Estimated by a model fitted to DFT

zinc-blende BeTe(110)/tetragonal Bi2O2Se(112) junction by surrogate r²SCAN+rVV10 -> ideal work of separation (W_sep) 0.56 J/m²
Pbam Bi2Al4O9(100) on Pm-3m TlBr(100) by surrogate r²SCAN+rVV10 -> ideal work of separation (W_sep) 0.65 J/m²
fcc Au(110)/cubic TmAu(110) junction by surrogate r²SCAN+rVV10 -> ideal work of separation (W_sep) 3.02 J/m²
fcc Pd(111)/rhombohedral BaNiF6(11-20) junction by surrogate r²SCAN+rVV10 (remark: this method failed a lab check: work of separation) -> ideal work of separation (W_sep) 1.12 J/m²
ζ-Fe2N-type Mo2C(110) covered by CoAl(110) by surrogate r²SCAN+rVV10 (remark: this method has passed no lab check, and failed one on pairs that react) -> separation work 3.88 J/m²
orthorhombic PdSi(011)/tetragonal ZrH2(101) junction by surrogate r²SCAN+rVV10 -> ideal work of separation (W_sep) 2.39 J/m²
cubic LaRh2(111)/hexagonal LiO(0001) junction by surrogate r²SCAN+rVV10 (remark: this method failed a lab check: work of separation) -> ideal work of separation (W_sep) 4.17 J/m²
Cmcm Pd3S(001) on P-6m2 GaSe(0001) by surrogate r²SCAN+rVV10 (remark: this method failed a lab check: work of separation) -> ideal work of separation (W_sep) 0.86 J/m²
I-42d ZnGeP2(110) on Cmc21 HfGeTe4(010) by surrogate r²SCAN+rVV10 -> ideal work of separation (W_sep) 0.36 J/m²
I-42d AgGaTe2(103) on Fm-3m Cs2GeF6(111) by surrogate r²SCAN+rVV10 -> ideal work of separation (W_sep) 0.14 J/m²
scheelite-type CaMoO4(112) covered by Ir(111) by surrogate r²SCAN+rVV10 (remark: this method failed a lab check: a work of adhesion's change between two substrates) -> separation work 0.88 J/m²
P-3m1 CaCd2P2(0001) on Fm-3m ZrO2(111) by surrogate r²SCAN+rVV10 -> ideal work of separation (W_sep) 0.65 J/m²
hexagonal MnTe(10-10)/rock-salt MgO(100) junction by surrogate r²SCAN+rVV10 -> ideal work of separation (W_sep) 0.29 J/m²
CuAl2-type Ni2B(112) covered by Hf(0001) by surrogate r²SCAN+rVV10 (remark: this method has passed no lab check, and failed one on pairs that react) -> separation work 5.01 J/m²
cubic ZrIr3(111)/cubic CeO2(110) junction by surrogate r²SCAN+rVV10 (remark: this method failed a lab check: work of separation) -> ideal work of separation (W_sep) 1.79 J/m²
fcc Pt(100)/tetragonal Ta2Ni(110) junction by surrogate r²SCAN+rVV10 -> ideal work of separation (W_sep) 6.22 J/m²